Surrogate-model predictions

Task: estimate the surrogate HSE06 result for interstitial Be next to a Be-on-Ga substitution in monoclinic Ga2O3 (remark: shallow levels aren't counted).
Answer: transition level above valence band (+2/+1) 0.09 eV

Q: What does ML-r2SCAN give for diffusion of interstitial vanadium in 4H-SiC (charge state +2)?
A: The migration barrier is 3.16 eV.